# Approximate values from a learned model (not simulated directly)

vanadium in ruthenium at 550 K / ML-r²SCAN / segregation free energy at grain boundaries (ΔF_seg) -0.2 eV
ruthenium in gold at 600 K / ML-r²SCAN / segregation free energy at grain boundaries (ΔF_seg) -0.1 eV
technetium in nickel at 450 K / ML-r²SCAN / segregation free energy at grain boundaries (ΔF_seg) -0.2 eV
sodium in silver at 600 K / ML-r²SCAN / segregation free energy at grain boundaries (ΔF_seg) -0.3 eV